Q: What does an ML model of the study of adsorption in HSE06 (starting from r²SCAN's structures) give for tetragonal Bi2Rh3Sn4Y3(110) surface (space group I4/mmm, no. 139)?
A: The adsorption energy of CO by HSE06 is -1.66 eV.

Task: estimate the ML-RPBE result for tetragonal CaNi4Sb2(211) surface (space group P42/mnm, no. 136).
Answer: adsorption energy of H by RPBE -0.51 eV

Task: estimate the ML model of the study of adsorption in HSE06 (starting from r²SCAN's structures) result for monoclinic B12Nb11W(010) surface (space group Pm, no. 6).
Answer: adsorption energy of H by HSE06 -1.17 eV

Task: estimate the ML model of the study of adsorption in HSE06 (starting from r²SCAN's structures) result for rhombohedral Co6YZr(10-11) surface (space group R3m, no. 160).
Answer: adsorption energy of NH3 by HSE06 -1.02 eV

Q: What does an ML model of the study of adsorption in HSE06+D4 (starting from r²SCAN's structures) give for monoclinic Cs3Fe2NaO8(001) surface (space group C2/c, no. 15)?
A: The adsorption energy of F by HSE06+D4 is 1.08 eV.

Q: What does an ML model of the study of adsorption in HSE06 (starting from r²SCAN's structures) give for the (103) surface of TiPd2Al3 (space group P4/mmm)?
A: The adsorption energy of H by HSE06 is -0.78 eV.

Q: What does ML-DFT-r2SCAN give for cubic Pd3S4(100) surface (space group Fd-3m, no. 227)?
A: The adsorption energy of H by r2SCAN is -0.21 eV.

Q: What does an ML model of the study of adsorption in HSE06 (starting from r²SCAN's structures) give for rhombohedral InMgSbTe(11-20) surface (space group R3m, no. 160)?
A: The adsorption energy of H by HSE06 is 0.71 eV.

Task: estimate the ML-DFT-r2SCAN result for orthorhombic Bi4Nd5Se(001) surface (space group Immm, no. 71).
Answer: adsorption energy of NH2 by r2SCAN -0.70 eV

Task: estimate the ML model of the study of adsorption in HSE06 (starting from r²SCAN+rVV10's structures) result for trigonal O6Pt2Sn(21-31) surface (space group P-31m, no. 162).
Answer: adsorption energy of CO by HSE06 -1.77 eV

Task: estimate the ML model of the study of adsorption in HSE06 (starting from r²SCAN's structures) result for tetragonal La2MgSr(100) surface (space group P4mm, no. 99).
Answer: adsorption energy of H by HSE06 -0.88 eV

Task: estimate the ML model of the study of adsorption in HSE06+D4 (starting from r²SCAN's structures) result for tetragonal AgPt9Ta2(111) surface (space group P4/mmm, no. 123).
Answer: adsorption energy of H by HSE06+D4 -0.92 eV

Task: estimate the ML-RPBE result for the (101) surface of K3Cu63SbAs (space group P4/mmm).
Answer: adsorption energy of C by RPBE 3.33 eV

Task: estimate the ML-DFT-r2SCAN result for cubic Ga4GeS3(111) surface (space group P-43m, no. 215).
Answer: adsorption energy of H by r2SCAN -0.17 eV

Task: estimate the ML-RPBE result for rhombohedral AuPd3Sn6(01-12) surface (space group R-3m, no. 166).
Answer: adsorption energy of H by RPBE 0.27 eV

Task: estimate the ML-RPBE result for tetragonal GaTiZr(001) surface (space group I4mm, no. 107).
Answer: adsorption energy of H by RPBE -0.63 eV